Crystal, Space group, Functional, Interband part of Im ε(ω) at a photon energy of 3 eV
monoclinic AgAu6Sr2Zn, C2/m, ML-r2SCAN meta-GGA, 5.81
ZnFe4GePd15, Pnma, ML-r2SCAN meta-GGA, 13.4
rhombohedral CuGe3Te4Y8, R-3m, ML-r2SCAN+rVV10, 9.1
AcZr2, P-3m1, ML-r2SCAN meta-GGA, 13.4
trigonal Ge6LaRu10V15, P3m1, ML-r2SCAN meta-GGA, 25.6
orthorhombic AuMn4S2, Cmcm, ML-r2SCAN meta-GGA, 10.4
V2Co9Zn, P4/mmm, ML-r2SCAN meta-GGA, 21.0
tetragonal As4Ga3MgSr2, P-4m2, ML-r2SCAN meta-GGA, 14.3
orthorhombic Ca3ScTe7Zn, Immm, ML-r2SCAN+rVV10, 5.71
trigonal Al3Cu2Mg3Ni9Y, P-3m1, ML-r2SCAN meta-GGA, 8.9
Ti2MnFe2Hg2Ru, Pm, ML-r2SCAN meta-GGA, 19.2
Ti4Zn2AsP, Fm-3m, ML-r2SCAN meta-GGA, 13.0
cubic Co6GaSr2, Fm-3m, ML-r2SCAN meta-GGA, 9.3
orthorhombic MoNiTe3W2, Cmcm, ML-r2SCAN meta-GGA, 16.2
tetragonal Hg4PoTe3, I-42m, ML-r2SCAN+rVV10, 8.5
tetragonal InMnPt2Sc, I-4m2, ML-r2SCAN meta-GGA, 12.7
CaY2Ag2Al7, R-3m, ML-r2SCAN meta-GGA, 17.1
orthorhombic CMg14Zn, Amm2, ML-r2SCAN meta-GGA, 4.57
Sc7Si3, R-3, ML-r2SCAN meta-GGA, 11.7
La6ZrZn4PdAu4, Pma2, ML-r2SCAN meta-GGA, 8.1
hexagonal Cr3LaNi2, P6/mmm, ML-r2SCAN meta-GGA, 16.4
orthorhombic Ca2GeSi6SrTa5, Cmcm, ML-r2SCAN meta-GGA, 13.7
trigonal Ba7Ca8Cu16Ge16Sr, P-3m1, ML-r2SCAN meta-GGA, 8.2
orthorhombic PtZn2, Cmcm, ML-r2SCAN meta-GGA, 9.8
trigonal GeIn7, P-3c1, ML-r2SCAN meta-GGA, 5.70
orthorhombic Ga3Hf4Mn, Pmm2, ML-r2SCAN meta-GGA, 11.4
cubic AgLaMgZn, F-43m, ML-r2SCAN meta-GGA, 9.0
hexagonal CuPuSb, P63/mmc, ML-r2SCAN meta-GGA, 12.5
CaTaPd4Al2, P-6m2, ML-r2SCAN meta-GGA, 11.6
La3BiS2, Cmmm, ML-r2SCAN+rVV10, 6.89
tetragonal I48RhRu3Y28, I4/m, ML-r2SCAN+rVV10, 3.52
tetragonal Hf3P12Rh, P4/mmm, ML-r2SCAN meta-GGA, 16.6